A fitted model's guesses for materials that may not exist (not first-principles results)

We ran ML-r2SCAN+U on orthorhombic MnSrF₄(010) surface (No. 36) and found that its estimated forbidden gap width at the crystal surface is 3.8 eV.